* BN (100) (F-43m)/CsPbCl3 (100) (Pm-3m) heterojunction: ML-r²SCAN+rVV10 with HSE06 band edges VBM of BN relative to CsPbCl3 -1.2 eV
* Ni(001) on ZrSi(210) (FeB structure): ML-r²SCAN+rVV10 (remark: this method failed a lab check) work of separation 4.1 J/m^2
* LaCaIr2Mn4 [Amm2]: ML-r2SCAN meta-GGA K_0 78 GPa
* Lu3O4F [C2/m], (10-1) surface plane: ML-r2SCAN meta-GGA γ_surf 0.9 J/m^2